At the ML-r2SCAN+rVV10 level, bcc tungsten(110) on top of half-Heusler TmNiSb(110), lattice match 2 (remark: this method failed a lab check) shows a separation work of 3.34 J/m^2.

At the ML-r²SCAN level, amorphous Hf37Nb26Si19Y18 oxide (remark: a learned potential made the glass) shows a static dielectric constant ε0 of 16.0.

According to ML-HSE06, SnHfGe2O7 in C2 has a clamped-ion dielectric permittivity ε(∞) of 3.96.

At the ML-HSE06+SOC level, In0.5625Ga0.4375As/In0.625Al0.375P on InP0.6875Sb0.3125(001) (remark: this method failed a lab check) shows an Ev(In0.5625Ga0.4375As) - Ev(In0.625Al0.375P) of 0.41 eV.

At the ML-r²SCAN level, In8Zr3B9 in Fmm2 shows an intrinsic resistivity at 300 K of 21.3 μΩ-cm.

At the ML-r²SCAN level, rhenium/N-terminated diamond(111) shows an interface energy of 4.74 J/m^2.

At the ML-r²SCAN level, In3Zn3Ti2 in Pmmm shows an estimated electronic band gap of 0.00 eV.

At the ML-r²SCAN level, Ba3SiPt4 in I4/mcm shows an E_f of -0.89 eV per atom.

At the ML model of a dielectric-dependent hybrid+SOC level, the LaY0.5Ga0.5O3–Pb0.5Sr0.5TiO3 heterointerface, coherently strained to (001)-oriented KNb0.5Sb0.5O3 (remark: this method failed a lab check) shows an Ec(Sr0.5Pb0.5TiO3) - Ec(LaGa0.5Y0.5O3) of -3.19 eV.

At the ML-HSE06 level, the (103) face of NiRbO in I4/mmm (from the bulk band edges) shows a VBM depth below vacuum of 3.35 eV.

At the ML-HSE06 level, Li3Ba6Si3N2O12F9 in P31m shows a clamped-ion dielectric permittivity ε(∞) of 2.49.

According to ML-r²SCAN, the (010) face of Ga2Hf3N in Pbcm has a surface energy per unit area of 1.82 J/m^2.

At the ML-r2SCAN with HSE06's shift level, non-crystalline Al2O3–P2O5–SiO2 (55.3 mol% Al2O3, 38.8 mol% P2O5, 5.8 mol% SiO2) (remark: a learned potential made the glass; this method failed a lab check) shows an estimated Tauc band gap of 6.83 eV.

According to ML-PBEsol, the (113) face of Cu2La3SrN4 in Amm2 has an E_vac − EF of 2.34 eV.

According to ML-r2SCAN+rVV10, platinum(111) in contact with dimolybdenum nitride (100) (remark: this method failed a lab check) has an ideal work of separation (W_sep) of 4.07 J/m^2.

At the ML-r2SCAN+rVV10 level, ordered Zn0.5Hg0.5Se0.25S0.75 in C2/m shows a mh* of 0.65 m0.

According to ML-r2SCAN+rVV10, Cs2Ba5Ca2SnBi4 in I4 (temperature: 300) has a Tr(κL)/3 of the isotopically pure material at 300 K (BTE, r2SCAN functional) of 0.57 W/m·K.

At the ML-r²SCAN level, CsKMo3O10 in Pnma shows a CBM effective mass of 4.0 m0.

At the ML-r2SCAN+U and HSE06 level, MgW2O10V2 in P1 shows an εs of 17.4.

At the ML-r²SCAN level, the (001) surface of InRhAuSb in P4/nmm shows an E_vac − EF of 4.60 eV.

According to ML-r2SCAN+rVV10, non-crystalline Zn13Sb14S73 (at.%) (remark: a learned potential made the glass) has a ρ of 3.14 g cm⁻³.

At the ML-r²SCAN level, Hg4SiO4 in I41/a (remark: without LO-TO splitting) shows a top zone-centre optical mode of 939 cm-1.

At the ML-r²SCAN level, the (110) face of Ti2SrO5 in Pmmn shows a VBM depth below vacuum of 6.21 eV.

At the ML-r2SCAN+U and PBEsol+U level, PdNiY2O6 in C2/m shows a clamped-ion dielectric permittivity ε(∞) of 7.78.